Machine-learning estimates, not calculations

We ran ML-predicted HSE06 on Mn substituting for Hf next to Ta substituting for Hf in Hf0.5Zr0.5O2 in hafnia's polar orthorhombic form, with Hf and Zr in alternate (001) planes and found that its pair binding energy at total charge +4 is -0.14 eV.

When zirconium in place of one aluminum atom beside a beryllium atom occupying an aluminum site in α-Al2O3 is calculated with estimated HSE06, the binding energy (Fermi level at the conduction band's bottom) is -0.04 eV.